# Approximate values from a learned model for possibly hypothetical materials

- LaBi12B6 (space group R-3m): ML-r²SCAN minimum Drude plasma frequency over polarization directions 2.6 eV
- Al21Zn21Ga16Ag3Pt3 (space group Immm): ML-r²SCAN minimum Drude plasma frequency over polarization directions 4.2 eV
- Y8Ge7Pd14Pt2Rh4Pb (space group P-1): ML-r²SCAN minimum Drude plasma frequency over polarization directions 2.1 eV
- Ga2Sn4PdRh (space group R3): ML-r²SCAN minimum Drude plasma frequency over polarization directions 4.0 eV
- Al3Cu4 (space group I4/mmm): ML-r²SCAN minimum Drude plasma frequency over polarization directions 5.7 eV
- Al2NbCo2 (space group I4/m): ML-r²SCAN minimum Drude plasma frequency over polarization directions 2.6 eV
- Ba2CAu (space group R3m): ML-r2SCAN+rVV10 minimum Drude plasma frequency over polarization directions 1.7 eV
- BaPtPdBi2 (space group P-6m2): ML-r²SCAN minimum Drude plasma frequency over polarization directions 2.6 eV
- Ba2In6ZnSi (space group R-3m): ML-r²SCAN minimum Drude plasma frequency over polarization directions 2.7 eV
- Sr2Pt3CuSi4 (space group P-4m2): ML-r²SCAN minimum Drude plasma frequency over polarization directions 3.2 eV
- Ta8PtFe2 (space group Immm): ML-r²SCAN minimum Drude plasma frequency over polarization directions 2.6 eV
- W2Fe5Zr (space group I4/mmm): ML-r²SCAN minimum Drude plasma frequency over polarization directions 3.3 eV
- Sc40Te8P15Se12S5 (space group R-3m): ML-r²SCAN minimum Drude plasma frequency over polarization directions 1.5 eV
- Sr2InGaN (space group P21/m): ML-r2SCAN+rVV10 minimum Drude plasma frequency over polarization directions 0.8 eV
- Ca4La6Y2Al3 (space group Pmmm): ML-r²SCAN minimum Drude plasma frequency over polarization directions 1.5 eV
- Sc4Cu3SiGe (space group P-3m1): ML-r²SCAN minimum Drude plasma frequency over polarization directions 2.4 eV
- Sn20Te5Se6S4F5 (space group C2/m): ML-r2SCAN+rVV10 minimum Drude plasma frequency over polarization directions 1.0 eV
- Sr3Ni3In8 (space group Immm): ML-r²SCAN minimum Drude plasma frequency over polarization directions 2.8 eV
- Pd2V3B6 (space group Cmmm): ML-r²SCAN minimum Drude plasma frequency over polarization directions 2.7 eV
- Ca3Pd3Sc8 (space group Immm): ML-r²SCAN minimum Drude plasma frequency over polarization directions 1.6 eV
- Y2Ni2In (space group P4/mbm): ML-r²SCAN minimum Drude plasma frequency over polarization directions 3.4 eV
- Y6PSe3S2 (space group C2/m): ML-r²SCAN minimum Drude plasma frequency over polarization directions 2.7 eV
- Cu2ZnAl3 (space group P4/mmm): ML-r²SCAN minimum Drude plasma frequency over polarization directions 7.3 eV
- ZnSn3 (space group R-3m): ML-r²SCAN minimum Drude plasma frequency over polarization directions 8.2 eV